Output of a DFT surrogate for real and hypothetical materials (not simulated directly):

Calculations on the interface of PbTiO$_3$ with LaGa$_{0.25}$Sc$_{0.75}$O$_3$ grown on KTaO$_3$(001) with an ML model of a dielectric-dependent hybrid+SOC (remark: this method failed a lab check) yield a hole barrier from the first layer into the second layer of 1.08 eV.
With an ML model of a dielectric-dependent hybrid+SOC, we obtain for SrSn0.25Ti0.75O3/K0.5Ag0.5NbO3 on SrSn0.5Ti0.5O3(001) (remark: this method failed a lab check) a hole barrier from the first layer into the second layer of -0.44 eV.
Calculations on the interface of K$_{0.5}$Ag$_{0.5}$NbO$_3$ with Sr$_{0.5}$Pb$_{0.5}$TiO$_3$ grown on LaAl$_{0.75}$In$_{0.25}$O$_3$(001) with an ML model of a dielectric-dependent hybrid+SOC (remark: this method failed a lab check) yield a hole barrier from the first layer into the second layer of -0.65 eV.
Calculations on the interface of β-Al$_{1.25}$In$_{0.5}$Ga$_{0.25}$O$_3$ with β-In$_{0.25}$Ga$_{1.75}$O$_3$ grown on β-Ga$_2$O$_3$(001) with an ML model of a dielectric-dependent hybrid+SOC (remark: this method failed a lab check) yield a hole barrier from the first layer into the second layer of -0.14 eV.